Neural-network predictions (not calculations).

ML-r2SCAN+rVV10 with HSE06 band edges gives Fm-3m Pd(111) on P-3m1 CaMg2Bi2(10-11) (remark: this method failed a lab check) a hole barrier of 0.05 eV.
ML-DFT-r2SCAN gives Sr₄IrPtSc₂ (space group P2/m, no. 10) a permittivity at 633 nm (ε2) of 10.0.